Rough figures, taken from calculations and perturbed at random

compound & symmetry & case & method & remark & result \\
\hline
alpha-Al2O3 & R-3c & C on O's site next to Y on Al's site & approximate HSE06 & C_O–Y_Al(+4) may not be converged; the host may rearrange around C_O–Y_Al(+4) & (+4/+3) defect level above the top of the valence band 2.04 eV \\
wurtzite AlN & No. 186 & complex of a boron-for-aluminum substitution and a carbon-for-nitrogen substitution & approximate HSE06 & - & (0/-1) defect level above the top of the valence band 1.94 eV \\
monoclinic Ga$_2$O$_3$ & - & complex of a nitrogen-for-oxygen substitution and a gallium vacancy & approximate HSE06 & N_O–v_Ga can rearrange into a lower defect; v_Ga can rearrange into a lower defect & pairing energy (N$_\text{O}^{0}$ + V$_\text{Ga}^{-3}$ → (N$_\text{O}$-V$_\text{Ga}$)$^{-3}$, isolated defects minus complex) -0.08 eV \\
c-Si & - & complex of a phosphorus substitutional and the silicon self-interstitial & approximate HSE06 & P_Si–Si_i(+1) has rearranged away from the named sites; P_Si–Si_i(0) has rearranged away from the named sites & (+1/0) defect level below the bottom of the conduction band 1.13 eV \\
wurtzite GaN & No. 186 & complex of a calcium-for-gallium substitution and a silicon-for-gallium substitution & approximate HSE06 & - & pairing energy (neutral defects, isolated defects minus complex) 3.64 eV \\
zincite (ZnO) & - & complex of a silver-for-zinc substitution and a silicon-for-zinc substitution & approximate HSE06 & - & pairing energy (E$_F$ at the CBM, isolated defects minus complex) 1.15 eV \\
baddeleyite-type HfO$_2$ & - & complex of a silicon-for-hafnium substitution and a tantalum-for-hafnium substitution & approximate HSE06 & some electrons of Si_Hf–Ta_Hf(-2) may be the host's own & (-1/-2) defect level above the top of the valence band 4.84 eV \\
cubic diamond (C) & - & complex of an arsenic substitutional and a beryllium substitutional & approximate HSE06 & - & pairing energy (As$_\text{C}^{+1}$ + Be$_\text{C}^{-1}$ → (As$_\text{C}$-Be$_\text{C}$)$^{0}$, isolated defects minus complex) 2.03 eV \\
bixbyite Y$_2$O$_3$ & - & complex of an aluminum-for-yttrium substitution and a zirconium-for-yttrium substitution & approximate HSE06 & - & pairing energy (Al$_\text{Y}^{+1}$ + Zr$_\text{Y}^{+1}$ → (Al$_\text{Y}$-Zr$_\text{Y}$)$^{+2}$, isolated defects minus complex) 0.22 eV \\
hafnon (HfSiO$_4$) & - & complex of a phosphorus-for-silicon substitution and a silicon vacancy & approximate HSE06 & P_Si–v_Si(-5) has rearranged away from the named sites; P_Si–v_Si(-5) may not be converged; P_Si–v_Si can rearrange into a lower defect; v_Si(-4) may not be converged; v_Si can rearrange into a lower defect & pairing energy (P$_\text{Si}^{-1}$ + V$_\text{Si}^{-4}$ → (P$_\text{Si}$-V$_\text{Si}$)$^{-5}$, isolated defects minus complex) -0.53 eV \\
4H-SiC & - & complex of a beryllium-for-silicon substitution and a titanium-for-silicon substitution & approximate HSE06 & - & pairing energy (Be$_\text{Si}^{0}$ + Ti$_\text{Si}^{0}$ → (Be$_\text{Si}$-Ti$_\text{Si}$)$^{0}$, isolated defects minus complex) 0.07 eV \\
quartz (SiO$_2$) & No. 154 & complex of a phosphorus-for-silicon substitution and the oxygen self-interstitial & approximate HSE06 & - & pairing energy (P$_\text{Si}^{+1}$ + O$_\text{i}^{-2}$ → (P$_\text{Si}$-O$_\text{i}$)$^{-1}$, isolated defects minus complex) 2.97 eV \\
zircon (ZrSiO$_4$) & - & complex of a fluorine-for-oxygen substitution and a fluorine-for-oxygen substitution & approximate HSE06 & - & pairing energy (F$_\text{O}^{+1}$ + F$_\text{O}^{+1}$ → (F$_\text{O}$-F$_\text{O}$)$^{+2}$, isolated defects minus complex) -0.12 eV \\
hexagonal BN & - & complex of a boron antisite on the nitrogen site and a nitrogen antisite on the boron site & approximate HSE06 & - & pairing energy (B$_\text{N}^{0}$ + N$_\text{B}^{+1}$ → (B$_\text{N}$-N$_\text{B}$)$^{+1}$, isolated defects minus complex) 5.86 eV \\
InGaZnO$_4$ & No. 10 & complex of a fluorine-for-oxygen substitution and a nitrogen-for-oxygen substitution, ordered alloy & approximate HSE06 & - & (+1/0) defect level above the top of the valence band 1.33 eV \\
BeO & P63mc & Ge migration by the interstitial mechanism, wurtzite, charge +4 & approximate r2SCAN & In r2SCAN another form that isn't compact lies up to 0.2 eV below the one that the barrier counts from & migration energy (E$_m$) for three-dimensional transport 2.73 eV \\
monoclinic ZrO$_2$ & - & complex of a magnesium-for-zirconium substitution and a magnesium-for-zirconium substitution & approximate HSE06 & the host may rearrange around Mg_Zr–Mg_Zr(0) & pairing energy (neutral defects, isolated defects minus complex) 1.35 eV \\
ordered Hf$_{0.5}$Zr$_{0.5}$O$_2$ & No. 7 & complex of an aluminum-for-zirconium substitution and a fluorine-for-oxygen substitution, ordered alloy & approximate HSE06 & - & pairing energy (Al$_\text{Zr}^{-1}$ + F$_\text{O}^{0}$ → (Al$_\text{Zr}$-F$_\text{O}$)$^{-1}$, isolated defects minus complex) 0.07 eV \\
molybdenite (MoS$_2$) & No. 194 & complex of a chlorine-for-sulfur substitution and a niobium-for-molybdenum substitution & approximate HSE06 & - & pairing energy (E$_F$ at the VBM, isolated defects minus complex) 1.11 eV \\
zincblende Si$_{0.5}$Ge$_{0.5}$ & - & complex of a carbon-for-silicon substitution and an antimony-for-silicon substitution, ordered alloy & approximate HSE06 & C_Si–Sb_Si(+1) can rearrange into a lower defect; C_Si(0) can rearrange into a lower defect & pairing energy (C$_\text{Si}^{0}$ + Sb$_\text{Si}^{+1}$ → (C$_\text{Si}$-Sb$_\text{Si}$)$^{+1}$, isolated defects minus complex) 0.27 eV \\
Cu2O & Pn-3m & Zn on Cu's site next to Zn on Cu's site & approximate HSE06 & - & pairing energy (Zn$_\text{Cu}^{+1}$ + Zn$_\text{Cu}^{+1}$ → (Zn$_\text{Cu}$-Zn$_\text{Cu}$)$^{+2}$, isolated defects minus complex) -0.4 eV \\
cubic ZnTe & - & complex of an aluminum-for-zinc substitution and a nitrogen-for-tellurium substitution & approximate HSE06 & at or just beyond a band edge in HSE06 & (0/-1) defect level above the top of the valence band 2.29 eV \\